Estimates, from a fitted model

Table. ML-estimated volume per atom [Å³].
AuCeBa2: 42.1
CuPr2BaO5: 14.80
Co3FeN: 10.41
V4C6MoBr2O2: 14.77
Cs4Zr3Se15: 32.0
InAs2H6S6N (P63mc): 17.27
Bi17P5Ge5O43: 14.25
GaICl6: 29.6